Estimates for ideal, clean interfaces

P4/mmm Sr2Nb5O9(001) on Pm-3m YPd3(100)
functional: surrogate r2SCAN+rVV10
work of separation: 2.42 J/m²

Pnma Ni$_{2}$Si(101) on top of P$\bar{6}$2m CaAgAs(10$\bar{1}$0)
functional: surrogate r2SCAN+rVV10
remark: this method failed a lab check: work of separation
work of separation: 2.43 J/m²

Pmmn Cu$_{3}$Sn(001) on top of I4/mmm In(101)
functional: surrogate r2SCAN+rVV10
work of separation: 1.34 J/m²

Im-3m V(110) on R-3c NdAlO3(10-14)
functional: surrogate r2SCAN+rVV10
remark: this method failed a lab check: work of separation
work of separation: 2.69 J/m²

F-43m ZnSe(110) on Fm-3m Ba2MgWO6(110)
functional: surrogate r2SCAN+rVV10
work of separation: 0.67 J/m²

Pm$\bar{3}$m LaB$_{6}$(111) on top of P$\bar{6}$m2 MoC(10$\bar{1}$1)
functional: surrogate r2SCAN+rVV10
work of separation: 2.72 J/m²

Im$\bar{3}$m V(111) on top of P6$_{3}$/mmc CaIn$_{2}$P$_{2}$(0001)
functional: surrogate r2SCAN+rVV10
remark: this method failed a lab check: work of separation
work of separation: 3.46 J/m²

P6$_{3}$/mmc InGaO$_{3}$(0001) on top of Pnma Ca$_{3}$SiO(110)
functional: surrogate r2SCAN+rVV10
work of separation: 2 J/m²

P6$_{3}$/mmc Be(10$\bar{1}$1) on top of Fd$\bar{3}$m LiZn(111)
functional: surrogate r2SCAN+rVV10
work of separation: 1.61 J/m²

R$\bar{3}$m HgIn(01$\bar{1}$2) on top of Pm$\bar{3}$m TmAu(100)
functional: surrogate r2SCAN+rVV10
work of separation: 2.29 J/m²

P6/mmm TaB$_{2}$(0001) on top of R$\bar{3}$ ScCl$_{3}$(0001)
functional: surrogate r2SCAN+rVV10
remark: this method failed a lab check: work of separation
work of separation: 0.35 J/m²

Pnma Ni$_{2}$Si(001) on top of P$\bar{6}$2m Pd$_{2}$Si(11$\bar{2}$1)
functional: surrogate r2SCAN+rVV10
work of separation: 3.13 J/m²

P63/mmc Ta2GaC(0001) on Fm-3m Li2Se(111)
functional: surrogate r2SCAN+rVV10
remark: this method failed a lab check: work of separation
work of separation: 1 J/m²

Im$\bar{3}$m Ra(110) on top of C2/c Ta$_{6}$S(001)
functional: surrogate r2SCAN+rVV10
work of separation: 1.67 J/m²

P$\bar{6}$m2 ZrTe(11$\bar{2}$0) on top of Cmcm BaZnOS(001)
functional: surrogate r2SCAN+rVV10
remark: this method failed a lab check: work of separation
work of separation: 0.8 J/m²

Fm$\bar{3}$m Yb(111) on top of Fm$\bar{3}$m K$_{2}$SnCl$_{6}$(110)
functional: surrogate r2SCAN+rVV10
remark: this method failed a lab check: work of separation
work of separation: 1.87 J/m²